Approximate values from a learned model for materials that may not exist

tetragonal CuMnAs(100)/cubic Cs2SnCl6(111)
functional: ML-r2SCAN+rVV10
remark: this method failed a lab check
work of separation: 0.54 J/m²